At the ML-DFT-r2SCAN level, RbRe(H<sub>3</sub>PO<sub>4</sub>)(HPO<sub>4</sub>)<sub>2</sub> (space group P-1) shows an incompressibility of 25.2 GPa.